Estimates for ideal, clean interfaces

With surrogate r2SCAN+rVV10, we obtain for a film of MgPd(110) on Cr₃C(011) a separation work of 3.5 J/m2.
With surrogate r2SCAN+rVV10, we obtain for a film of YPt₃(100) on KBr(100) (remark: this method failed a lab check: work of separation) a separation work of 0.6 J/m2.
Calculations on a film of HgIn(01-12) on RuO₂(100) with surrogate r2SCAN+rVV10 yield a separation work of 1.4 J/m2.
Calculations on Fm-3m NdTe(100) on P4/mmm MnIr(101) with surrogate r2SCAN+rVV10 yield a separation work of 2.3 J/m2.
With surrogate r2SCAN+rVV10, we obtain for a film of CaZrO₃(001) on NaInS₂(10-14) a separation work of 0.7 J/m2.
With surrogate r2SCAN+rVV10, we obtain for a film of MnIr(112) on SiC(110) [F-43m] (remark: this method failed a lab check: work of separation) a separation work of 3.4 J/m2.
Calculations on a film of Pt₅Se₄(001) on Ta(110) with surrogate r2SCAN+rVV10 yield a separation work of 3.5 J/m2.
With surrogate r2SCAN+rVV10, we obtain for a film of hexagonal YSi₂(11-20) on PbF₂(111) (remark: this method failed a lab check: work of separation) a separation work of 1 J/m2.